Machine-learning estimates, not calculations

## W (110)–rutile-structured GeO₂ (101) interface
ML-predicted r2SCAN+rVV10 results
remark: this method failed a lab check: a work of adhesion's change between two substrates
work of separation: 3.2 J/m^2

## Fm-3m La (111) deposited on P2₁/m ZrSe₃ (001)
ML-predicted r2SCAN+rVV10 results
remark: this method failed a lab check: work of separation
work of separation: 2.1 J/m^2

## P-6m2 WC (11-20) deposited on C2/m AlNbO₄ (20-1)
ML-predicted r2SCAN+rVV10 results
remark: this method failed a lab check: work of separation
work of separation: 1.2 J/m^2